Compound & Symmetry & System & Functional & Remark & Result \\
\hline
amorphous Zr72Fe28 oxide & - & - & ML-r2SCAN+rVV10 & a learned potential made the glass & energy of formation from the elements -3.32 eV/atom \\
amorphous Al60Mg23Ti17 oxide & - & - & ML-r2SCAN+rVV10 & a learned potential made the glass & Young's modulus (Y) 137 GPa \\
PbSn$_{0.5}$Ti$_{0.5}$O$_3$/Ba$_{0.5}$Pb$_{0.5}$Sn$_{0.25}$Ti$_{0.75}$O$_3$ on a (001) SrTiO$_3$ substrate & - & - & an ML model of a dielectric-dependent hybrid with spin–orbit coupling & this method failed a lab check & VBM of PbSn$_{0.5}$Ti$_{0.5}$O$_3$ relative to Ba$_{0.5}$Pb$_{0.5}$Sn$_{0.25}$Ti$_{0.75}$O$_3$ 0.13 eV \\
cubic KY$_3$F$_{10}$ & Fm$\bar{3}$m, No. 225 & oxygen on the fluorine site (O$_{\mathrm{F}}$), optimal growth conditions for forming the defect & ML-r2SCAN with HSE06 band edges & further charges may be stable & defect formation energy E^f for a mid-gap Fermi level 0.82 eV \\
NiGe contact on AlN(000$\bar{1}$) & - & - & ML-r2SCAN with HSE06 band edges & this method failed a lab check & n-type Schottky barrier 2.68 eV \\
amorphous Nb57Ti28Hf15 oxide & - & - & ML-r2SCAN with HSE06's shift & a learned potential made the glass; this method failed a lab check & estimated optical band gap E$_g$ from the Tauc plot 4.15 eV \\
crystalline HfN on amorphous ZrO2 & - & - & ML-DFT (r2SCAN) & a learned potential made the glass & work per unit area to separate the interface without relaxation 3.24 J m-2 \\
trigonal KPd$_2$Se$_3$ & P$\bar{3}$m1, No. 164 & - & ML-r2SCAN+rVV10 & without LO-TO splitting & highest optical phonon frequency at Γ 252 cm^-1 \\
orthorhombic Sr$_2$PtO$_4$ & Pbam, No. 55 & - & ML-hybrid DFT (HSE06) & - & high-frequency dielectric constant 4.46 \\
monoclinic La$_2$OSe$_2$ & P2$_1$/c, No. 14 & - & ML-DD-RSH-CAM with spin-orbit coupling & - & estimated energy band gap 3.29 eV \\
film of GaMn on a-HfSiO$_4$ & - & - & ML-DFT (r2SCAN) & a learned potential made the glass & work per unit area to separate the interface without relaxation 0.34 J m-2 \\
CaMgRh4 & F-43m & (110) surface & ML-DFT (r2SCAN) & - & work function φ 3.91 eV \\
As$_{29}$Se$_{24}$Te$_{47}$ glass & - & - & ML-r2SCAN+D3 & a learned potential made the glass & form. energy 0.08 eV/atom \\
tetragonal K$_4$MgCu$_3$As$_6$WO$_{22}$ & P4/nmm, No. 129 & - & ML-DFT (r2SCAN) & - & bulk elastic modulus 62 GPa \\
Si$_{0.77}$Ca$_{0.23}$O$_x$N$_y$ glass (N/(N+O) = 0.17) & - & - & ML-r2SCAN with HSE06's shift & a learned potential made the glass; this method failed a lab check & estimated optical band gap E$_g$ from the Tauc plot 5.85 eV \\
rhombohedral Ag$_2$CdSnBr$_6$ & R3, No. 146 & - & ML-hybrid DFT (HSE06) & - & estimated energy band gap 2.74 eV \\
monoclinic HfTaCoGeO$_8$ & P2$_1$, No. 4 & - & ML-DFT (r2SCAN) & - & high-frequency dielectric constant 5.70 \\
rhombohedral KMn$_2$(PO$_4$)$_3$ & R$\bar{3}$c, No. 167 & - & ML-r2SCAN+U & - & estimated energy band gap 1.09 eV \\
monoclinic KCO$_2$N$_5$ & P2$_1$/c, No. 14 & - & ML-DFT (r2SCAN) & without LO-TO splitting & highest optical phonon frequency at Γ 1690 cm^-1 \\
Pm-3m LaPb3(111) on R-3m Ca2PI(0001) & - & - & ML-r2SCAN+rVV10 with HSE06 band edges & this method failed a lab check & n-type Schottky barrier 0.66 eV \\
monoclinic C$_3$H$_6$KNO$_5$ & P2$_1$/c, No. 14 & chlorine on the oxygen site (Cl$_{\mathrm{O}}$) & ML-hybrid DFT (HSE06) & further charges may be stable & (+/0) charge transition level above the VBM 2.96 eV \\
monoclinic BaBi$_2$Al$_4$O$_{10}$ & P2$_1$/c, No. 14 & - & ML-DFT (r2SCAN) & - & high-frequency dielectric constant 3.39 \\
NaNbO$_3$/PbHfO$_3$ on a (001) BaHf$_{0.25}$Ti$_{0.75}$O$_3$ substrate & - & - & an ML model of a dielectric-dependent hybrid with spin–orbit coupling & this method failed a lab check & CBM of PbHfO$_3$ relative to NaNbO$_3$ 0.75 eV \\
tetragonal BaIr$_2$O$_5$ & P4/mmm, No. 123 & - & ML-r2SCAN, from the Fermi surface & - & average plasma frequency 3.06 eV \\